Machine-learning estimates, not calculations

Formula; Symmetry; System; Method; Remark; Result
wurtzite GaN; P63mc; Mo at a site normally held by Ga adjacent to the Cr interstitial; ML-HSE06; -; binding energy (positive if they attract) (Mo_Ga(+3) + Cr_i(+2) → Mo_Ga–Cr_i(+5)) -2.23 eV
zinc-blende GaSb; -; Nb_Ga-C_i pair; ML-predicted HSE06; -; complex binding energy with E_F at the conduction band's bottom 0.42 eV
hafnon (HfSiO₄); -; defect pair of Hf on the O site and interstitial vanadium; ML-HSE06 hybrid DFT; -; association energy (Fermi energy at mid-gap, energy cost of separating the pair) 1.42 eV
HfO2; Pca21; Lu on Hf's site next to Nb on Hf's site; ML-predicted HSE06; shallow levels aren't counted; 0/-1 charge-state transition energy above the VBM 4 eV